ML-DFT-r2SCAN gives orthorhombic Y-Fe-Al compound YFeAl₂ in Cmcm, orthorhombic a resistivity at 300 K of 41.8 μΩ cm.

ML-HSE06 + SOC predicts that the Al₀.₃₇₅Ga₀.₆₂₅N/In₀.₁₈₇₅Al₀.₈₁₂₅N interface grown on GaN(10−10) (remark: this method failed a lab check) has a hole barrier from the first layer into the second of 0.08 eV.

ML-DFT-r2SCAN gives La2CrRh3As4 in P-4m2 a shear modulus of 51 GPa.

ML-DFT-r2SCAN predicts that a dilute Ba dopant in alpha-Ta has a heat of solution from its element of 5.01 eV.

ML-r2SCAN with HSE06 band edges predicts that Nb on Ti's site in Ca2Ti3O8 in C2/m (remark: further charges may be stable) has a transition level above valence band (+1/0) of 3.74 eV.

ML-DFT-r2SCAN gives a dilute Be dopant in hexagonal Zr in P6₃/mmc, hexagonal a heat of solution from its element of 0.26 eV.

ML-DFT-r2SCAN predicts that K4ThMg6Cr3W4O31 in I41/a has a mean electron mass of 16.3 electron masses.

ML-r2SCAN+rVV10 predicts that 1L MoSe₂/W(110) has a unrelaxed work of separation of 1.52 J/m².